Surrogate-model predictions

## corundum (Al2O3), C_O-V_Al pair
ML-HSE06 results
remark: shallow levels aren't counted
-3/-4 charge-state transition energy above the VBM: 5.44 eV

## monoclinic HfO2 (P21/c), B on Hf's site next to Ni on Hf's site
ML-estimated HSE06 results
remark: shallow levels aren't counted
transition level above valence band (-3/-4): 5.19 eV

## zinc-blende CdTe (F-43m), titanium at a cadmium site beside a Sr_Cd substitution
ML-HSE06 results
remark: shallow levels aren't counted
ε(+1/0) above the valence band maximum: 0.84 eV

## m-ZrO2, nearest-neighbour configuration of Nb occupying one Zr site and substitutional Cl on the O site
surrogate HSE06 results
remark: shallow levels aren't counted
thermodynamic +2/+1 level above the valence band: 3.41 eV

## low quartz (SiO2), nearest-neighbor pair of silicon substituting for oxygen and a copper atom occupying a silicon site
ML-HSE06 results
remark: shallow levels aren't counted
-1/-2 level relative to the VBM: 6.13 eV

## beta-Ga2O3 (C2/m), complex of Ca at a site normally held by Ga and Y occupying one Ga site at nearest-neighbour separation
surrogate HSE06 results
remark: shallow levels aren't counted
E(+1/0) − E_VBM: 0.55 eV

## diamond, extra, interstitial potassium atom beside interstitial hydrogen
ML-HSE06 results
remark: shallow levels aren't counted
transition level for +2/+1 relative to the VBM: 0.53 eV

## wurtzite AlN, Mn at a site normally held by Al and C at an interstitial site on neighbouring sites
ML-predicted HSE06 results
remark: shallow levels aren't counted
+3/+2 thermodynamic level (from VBM): 0.99 eV

## bulk 2H-MoS2, Na replacing a Mo atom next to Si replacing a S atom
ML-estimated HSE06 results
remark: shallow levels aren't counted
transition level above valence band (-1/-2): 1.13 eV

## 4H-SiC (P63mc), first-neighbour pair formed by Na substituting for Si and a single C vacancy
ML-estimated HSE06 results
remark: shallow levels aren't counted
ε(+1/0) above the valence band maximum: 0.78 eV

## Hf0.5Zr0.5O2 in hafnia's polar orthorhombic form, with Hf and Zr in alternate (001) planes, Ge on Hf's site next to Si on Zr's site
ML-predicted HSE06 results
remark: shallow levels aren't counted
position of the 0/-2 level above the VBM: 4.2 eV

## diamond cubic silicon (Fd-3m), interstitial chromium paired with interstitial vanadium
ML-predicted HSE06 hybrid DFT results
remark: shallow levels aren't counted
transition level above valence band (+2/+1): 0.28 eV